Ta2Se9 (P-1), (10-1) surface, from the bulk band edges by ML-HSE06 hybrid DFT → ionization energy 5.3 eV